Estimates for ideal, clean interfaces

Pnma BaH2 (100) with a Pm-3m CuAu3 (111) overlayer | ML-r2SCAN+rVV10 (remark: this method failed a lab check: work of separation) | work per unit area to separate the interface into two free surfaces: 1.33 J/m²
R3m InSe(0001) on Fm-3m HgF2(111) | ML-r2SCAN+rVV10 | work per unit area to separate the interface into two free surfaces: 0.53 J/m²